Machine-learning estimates, not calculations

{"compound": "Nb2C(011)/Zr(0001)", "method": "surrogate r2SCAN+rVV10", "ideal work of separation (W_sep) [J/m^2]": 3.81}
{"compound": "Fddd Ag2SeO4(011) on Pm-3m KZnF3(110)", "method": "surrogate r2SCAN+rVV10", "ideal work of separation (W_sep) [J/m^2]": 0.76}
{"compound": "bcc W(110)/CaHCl(001)", "method": "surrogate r2SCAN+rVV10", "remark": "this method failed a lab check: work of separation", "ideal work of separation (W_sep) [J/m^2]": 0.49}
{"compound": "TiAl(101)/B-terminated ScB2(0001)", "method": "surrogate r2SCAN+rVV10", "remark": "this method has passed no lab check, and failed one on pairs that react", "separation work [J/m^2]": 5.6}
{"compound": "TiAl(110)/SiO2(100) [P41212]", "method": "surrogate r2SCAN+rVV10", "remark": "this method failed a lab check: work of separation", "ideal work of separation (W_sep) [J/m^2]": 2.41}
{"compound": "I-4 Zr3Te(100) on P63mc MoN(10-10)", "method": "surrogate r2SCAN+rVV10", "ideal work of separation (W_sep) [J/m^2]": 3.27}
{"compound": "Sn(101)/As(0001)", "method": "surrogate r2SCAN+rVV10", "ideal work of separation (W_sep) [J/m^2]": 0.53}
{"compound": "Sr2TiO4(001)/CuScO2(11-20)", "method": "surrogate r2SCAN+rVV10", "ideal work of separation (W_sep) [J/m^2]": 1.61}
{"compound": "YB4(100)/Y2BiO2(101)", "method": "surrogate r2SCAN+rVV10", "ideal work of separation (W_sep) [J/m^2]": 2.5}
{"compound": "Mo3Al2C(110)/Ni3Si(110)", "method": "surrogate r2SCAN+rVV10", "ideal work of separation (W_sep) [J/m^2]": 4.92}
{"compound": "Pb(110)/YB6(110)", "method": "surrogate r2SCAN+rVV10", "ideal work of separation (W_sep) [J/m^2]": 1.31}
{"compound": "CoPt(101)/Rb2O(110)", "method": "surrogate r2SCAN+rVV10", "remark": "this method failed a lab check: work of separation", "ideal work of separation (W_sep) [J/m^2]": 0.87}
{"compound": "BaO2H2(001)/Sr2NI(0001)", "method": "surrogate r2SCAN+rVV10", "ideal work of separation (W_sep) [J/m^2]": 0.24}
{"compound": "Be(0001)/TaSi2(11−21)", "method": "surrogate r2SCAN+rVV10", "remark": "this method has passed no lab check, and failed one on pairs that react", "separation work [J/m^2]": 2.71}
{"compound": "Ti2GaN(0001)/Fe2O3(0001)", "method": "surrogate r2SCAN+rVV10", "remark": "this method failed a lab check: work of separation", "ideal work of separation (W_sep) [J/m^2]": 3.91}
{"compound": "TaTe4(110)/NbP(103)", "method": "surrogate r2SCAN+rVV10", "ideal work of separation (W_sep) [J/m^2]": 0.68}
{"compound": "ErAs(100)/HoHg(100)", "method": "surrogate r2SCAN+rVV10", "ideal work of separation (W_sep) [J/m^2]": 2}
{"compound": "Nb3Pt(110)/ZnTe(110)", "method": "surrogate r2SCAN+rVV10", "remark": "this method failed a lab check: work of separation", "ideal work of separation (W_sep) [J/m^2]": 2.18}
{"compound": "Zr2Ni(101)/Ti(10-11)", "method": "surrogate r2SCAN+rVV10", "ideal work of separation (W_sep) [J/m^2]": 3.78}
{"compound": "BaMoO3(110)/CoGe2(201)", "method": "surrogate r2SCAN+rVV10", "ideal work of separation (W_sep) [J/m^2]": 1.1}
{"compound": "Cu(111) on K-ended KMgF3(001) (cubic perovskite structure)", "method": "surrogate r2SCAN+rVV10", "remark": "this method failed a lab check: a work of adhesion's change between two substrates", "separation work [J/m^2]": 0.29}
{"compound": "Ir(001)/C49-type TiSi2(010)", "method": "surrogate r2SCAN+rVV10", "remark": "this method has passed no lab check, and failed one on pairs that react", "separation work [J/m^2]": 5.18}
{"compound": "Nb2AlC(0001)/ZrRh3(110)", "method": "surrogate r2SCAN+rVV10", "ideal work of separation (W_sep) [J/m^2]": 5.44}
{"compound": "TiRe(100)/YCu5(10-10)", "method": "surrogate r2SCAN+rVV10", "ideal work of separation (W_sep) [J/m^2]": 3.98}
{"compound": "Ta2B(101)/CuBSe2(110)", "method": "surrogate r2SCAN+rVV10", "remark": "this method failed a lab check: work of separation", "ideal work of separation (W_sep) [J/m^2]": 2.44}
{"compound": "SrMg2Bi2(0001)/PbSe(111)", "method": "surrogate r2SCAN+rVV10", "ideal work of separation (W_sep) [J/m^2]": 0.55}
{"compound": "Nd2O2Se(01-11)/ZnSiN2(100)", "method": "surrogate r2SCAN+rVV10", "ideal work of separation (W_sep) [J/m^2]": 1.53}
{"compound": "P-3m1 BaMg2As2(0001) on P63mc AlN(10-10)", "method": "surrogate r2SCAN+rVV10", "ideal work of separation (W_sep) [J/m^2]": 1.49}
{"compound": "Fm-3m Pt(111) on Cmcm MgTi2O5(110)", "method": "surrogate r2SCAN+rVV10", "remark": "this method failed a lab check: work of separation", "ideal work of separation (W_sep) [J/m^2]": 1.17}
{"compound": "BaTe(100)/ZnTiO3(10-14)", "method": "surrogate r2SCAN+rVV10", "ideal work of separation (W_sep) [J/m^2]": 0.66}
{"compound": "PtCoO2(01-12)/SrN6(011)", "method": "surrogate r2SCAN+rVV10", "remark": "this method failed a lab check: work of separation", "ideal work of separation (W_sep) [J/m^2]": 0.95}
{"compound": "P63/mmc MoSe2(0001) on R3m MoS2(0001)", "method": "surrogate r2SCAN+rVV10", "ideal work of separation (W_sep) [J/m^2]": 0.39}